Machine-learning estimates for known or invented materials:

1. LiY₃GeS₇ in P6₃, #173: ML-r2SCAN+rVV10 mean κ_lat at 300 K with no phonon–isotope scattering (r2SCAN phonon BTE) 2.17 W m⁻¹ K⁻¹